Calculated results with some random noise added

formula  space group  system  theory  remark  transition level above valence band (+7/+5) [eV]
monoclinic HfO2  P21/c  nearest-neighbor pair of Sc substituting for Hf and S substituting for O  approximate HSE06  the host may rearrange around S_O–Sc_Hf(+7); S_O–Sc_Hf(+7) may not be converged; S_O–Sc_Hf(+5) may not be converged; a level of S_O–Sc_Hf may be missing  0.39